Estimated by a model fitted to DFT

Formula & Symmetry & System & Functional & Remark & Result \\
\hline
diamond cubic Si & Fd-3m & first-neighbour pair formed by a single Pd atom replacing Si and a single N atom replacing Si & surrogate HSE06 & - & reaction energy gain for N_Si(+1) + Pd_Si(0) → N_Si–Pd_Si(+1) 1.5 eV \\
rutile (TiO2) & - & nearest-neighbour configuration of W on the Ti sublattice and a single Cl interstitial & ML-estimated HSE06 & shallow levels aren't counted & thermodynamic charge transition level (-1/-2) from the valence band 3.35 eV \\
theta-Al2O3 & C2/m & complex of Y at an Al site and a Cl interstitial & ML-estimated HSE06 & shallow levels aren't counted & 0/-1 transition level relative to the CBM (downward) 2.7 eV \\
4H-SiC & P63mc & complex of a Be atom occupying a Si site and a N interstitial & ML-HSE06 & - & reaction energy gain for Be_Si(-2) + N_i(0) → Be_Si–N_i(-2) 0.95 eV \\
ceria (CeO2) & Fm-3m & Ti on Ce's site next to a vacancy of Ce & surrogate HSE06 & - & complex binding energy for total charge -4 0.7 eV \\
quartz (SiO2) & P3221 & B on Si's site next to P on O's site & ML-HSE06 & shallow levels aren't counted & E_C − ε(+2/+1) 6.17 eV \\
zinc-blende InP & - & P_In-Mn_i complex & ML-estimated HSE06 & - & binding energy (positive if they attract) (P_In(+2) + Mn_i(+1) → P_In–Mn_i(+3)) -0.14 eV \\
c-In2O3 & - & nearest-neighbor pair of W in place of one In atom and Li replacing an In atom & surrogate HSE06 & - & defect-pair binding energy for Li_In(-1) + W_In(+3) → Li_In–W_In(+2) 1.69 eV \\